# Values estimated by a neural network for materials that may not exist (not calculations)

ML-r²SCAN+rVV10 predicts that amorphous Si0.83Zr0.17O0.43N1.05 (remark: a learned potential made the glass) has a per-atom formation energy of -1.66 eV atom⁻¹.